Properties predicted by machine learning for known or invented materials (not simulated directly):

With ML-HSE06+SOC, we obtain for the In₀.₉₃₇₅Al₀.₀₆₂₅As₀.₉₃₇₅Sb₀.₀₆₂₅–Zn₀.₃₁₂₅Cd₀.₆₈₇₅Se₀.₈₇₅Te₀.₁₂₅ heterointerface on InP(110) (remark: this method failed a lab check) a CBO (second layer − the first layer) of 0.2 eV.
With ML-HSE06+SOC, we obtain for In0.1875Al0.1875Ga0.625N/In0.125Al0.875N on GaN(10−10) (remark: this method failed a lab check) a CBO (second layer − the first layer) of 0.8 eV.
With ML-HSE06+SOC, we obtain for the In₀.₄₃₇₅Ga₀.₅₆₂₅As₀.₂₅P₀.₇₅–In₀.₃₇₅Al₀.₆₂₅As₀.₅P₀.₅ heterointerface on GaAs(001) (remark: this method failed a lab check) a CBO (second layer − the first layer) of 0.1 eV.
With ML-HSE06+SOC, we obtain for the AlGaP (Al content 12.5%)–GaAsP (P content 81.25%) heterointerface on GaAs(001) (remark: this method failed a lab check) a CBO (second layer − the first layer) of 0.1 eV.
With ML-HSE06+SOC, we obtain for the InGaAs (In content 43.75%)–In₀.₁₈₇₅Al₀.₈₁₂₅As₀.₁₂₅Sb₀.₈₇₅ heterointerface on InAs(001) (remark: this method failed a lab check) a CBO (second layer − the first layer) of 1.3 eV.
Calculations on the InGaN (In content 37.5%)–InGaN (In content 12.5%) heterointerface on AlN(0001) with ML-HSE06+SOC (remark: this method failed a lab check) yield a CBO (second layer − the first layer) of 0.6 eV.
Calculations on the Si₀.₃₇₅Ge₀.₅₃₁₂₅Sn₀.₀₉₃₇₅–ZnSe heterointerface on Si(001) with ML-HSE06+SOC (remark: this method failed a lab check) yield a CBO (second layer − the first layer) of 0.1 eV.
Calculations on the InGaAs (In content 12.5%)–InGaP (In content 93.75%) heterointerface on GaAs(001) with ML-HSE06+SOC (remark: this method failed a lab check) yield a CBO (second layer − the first layer) of 0.0 eV.
Calculations on the Ge–Al₀.₂₅Ga₀.₇₅As₀.₃₇₅P₀.₆₂₅ heterointerface on GaAs(001) with ML-HSE06+SOC (remark: this method failed a lab check) yield a CBO (second layer − the first layer) of 0.1 eV.
Calculations on Zn0.375Cd0.625Se/Al0.25Ga0.75As on GaAs(110) with ML-HSE06+SOC (remark: this method failed a lab check) yield a CBO (second layer − the first layer) of 0.6 eV.
With ML-HSE06+SOC, we obtain for the In₀.₉₃₇₅Al₀.₀₆₂₅As₀.₈₇₅Sb₀.₁₂₅–InP heterointerface on GaSb(001) (remark: this method failed a lab check) a CBO (second layer − the first layer) of 0.4 eV.
With ML-HSE06+SOC, we obtain for the InGaP (In content 31.25%)–Al₀.₄₃₇₅Ga₀.₅₆₂₅As₀.₃₁₂₅P₀.₆₈₇₅ heterointerface on GaAs(001) (remark: this method failed a lab check) a CBO (second layer − the first layer) of -0.2 eV.
Calculations on the GaAsSb (Sb content 68.75%)–GaAsSb (Sb content 18.75%) heterointerface on GaSb(001) with ML-HSE06+SOC (remark: this method failed a lab check) yield a CBO (second layer − the first layer) of -0.3 eV.
Calculations on the In₀.₃₇₅Ga₀.₆₂₅As₀.₈₁₂₅Sb₀.₁₈₇₅–Zn₀.₆₈₇₅Mg₀.₃₁₂₅Se₀.₆₂₅Te₀.₃₇₅ heterointerface on InP(001) with ML-HSE06+SOC (remark: this method failed a lab check) yield a CBO (second layer − the first layer) of 0.8 eV.
Calculations on In0.0625Ga0.9375As0.5625Sb0.4375/In0.375Ga0.625As on GaAs(110) with ML-HSE06+SOC (remark: this method failed a lab check) yield a CBO (second layer − the first layer) of -0.3 eV.
Calculations on the InGaSb (In content 50%)–In₀.₃₁₂₅Al₀.₃₁₂₅Ga₀.₃₇₅Sb heterointerface on InAs(001) with ML-HSE06+SOC (remark: this method failed a lab check) yield a CBO (second layer − the first layer) of 0.3 eV.
With ML-HSE06+SOC, we obtain for the ZnMgSe (Zn content 56.25%)–HgMgS (Hg content 18.75%) heterointerface on In₀.₁₈₇₅Al₀.₁₈₇₅Ga₀.₆₂₅As(110) (remark: this method failed a lab check) a CBO (second layer − the first layer) of -0.4 eV.
Calculations on the In₀.₀₆₂₅Al₀.₇₅Ga₀.₁₈₇₅N–InN heterointerface on GaN(0001) with ML-HSE06+SOC (remark: this method failed a lab check) yield a CBO (second layer − the first layer) of -1.6 eV.
Calculations on the In₀.₃₇₅Ga₀.₆₂₅As₀.₈₁₂₅Sb₀.₁₈₇₅–HgMgS (Hg content 31.25%) heterointerface on GaAs(001) with ML-HSE06+SOC (remark: this method failed a lab check) yield a CBO (second layer − the first layer) of 0.0 eV.
Calculations on the GaSb–AlAsP (P content 31.25%) heterointerface on GaAs₀.₇₅P₀.₂₅(001) with ML-HSE06+SOC (remark: this method failed a lab check) yield a CBO (second layer − the first layer) of -0.1 eV.
Calculations on the GaPSb (Sb content 56.25%)–SiGe (Ge content 96.875%) heterointerface on AlAs(001) with ML-HSE06+SOC (remark: this method failed a lab check) yield a CBO (second layer − the first layer) of -0.3 eV.
With ML-HSE06+SOC, we obtain for Zn0.6875Cd0.3125Se/Zn0.75Mg0.25Se0.6875Te0.3125 on Zn0.875Cd0.125Se(001) (remark: this method failed a lab check) a CBO (second layer − the first layer) of 0.5 eV.
Calculations on the Zn₀.₁₂₅Cd₀.₄₃₇₅Mg₀.₄₃₇₅S–Al₀.₆₂₅Ga₀.₃₇₅As₀.₅Sb₀.₅ heterointerface on GaAs(001) with ML-HSE06+SOC (remark: this method failed a lab check) yield a CBO (second layer − the first layer) of 0.4 eV.
With ML-HSE06+SOC, we obtain for the Ge–AlSb heterointerface on Si₀.₂₅Ge₀.₇₅(110) (remark: this method failed a lab check) a CBO (second layer − the first layer) of -0.3 eV.
With ML-HSE06+SOC, we obtain for the AlAsSb (Sb content 50%)–ZnCdSe (Zn content 31.25%) heterointerface on InAs₀.₃₁₂₅P₀.₆₈₇₅(110) (remark: this method failed a lab check) a CBO (second layer − the first layer) of -1.0 eV.
Calculations on the In₀.₆₈₇₅Al₀.₃₁₂₅As₀.₃₁₂₅P₀.₆₈₇₅–In₀.₃₁₂₅Ga₀.₆₈₇₅As₀.₉₃₇₅P₀.₀₆₂₅ heterointerface on GaAs(001) with ML-HSE06+SOC (remark: this method failed a lab check) yield a CBO (second layer − the first layer) of -0.4 eV.
With ML-HSE06+SOC, we obtain for In0.1875Al0.1875Ga0.625N/Al0.5Ga0.5N on In0.125Al0.75Ga0.125N(0001) (remark: this method failed a lab check) a CBO (second layer − the first layer) of 0.9 eV.
With ML-HSE06+SOC, we obtain for InAs/Si0.75Ge0.25 on Ge(110) (remark: this method failed a lab check) a CBO (second layer − the first layer) of 0.3 eV.
Calculations on the AlAsSb (Sb content 93.75%)–In₀.₈₇₅Ga₀.₁₂₅As₀.₁₂₅P₀.₈₇₅ heterointerface on InP(001) with ML-HSE06+SOC (remark: this method failed a lab check) yield a CBO (second layer − the first layer) of -0.6 eV.
With ML-HSE06+SOC, we obtain for the GaP–Al₀.₂₅Ga₀.₇₅As₀.₇₅Sb₀.₂₅ heterointerface on AlP(001) (remark: this method failed a lab check) a CBO (second layer − the first layer) of -0.1 eV.
Calculations on the In₀.₅₆₂₅Ga₀.₄₃₇₅As₀.₀₆₂₅P₀.₉₃₇₅–InP heterointerface on GaAs(110) with ML-HSE06+SOC (remark: this method failed a lab check) yield a CBO (second layer − the first layer) of -0.2 eV.
Calculations on AlAs/AlAs0.6875P0.3125 on GaP0.0625Sb0.9375(001) with ML-HSE06+SOC (remark: this method failed a lab check) yield a CBO (second layer − the first layer) of -0.1 eV.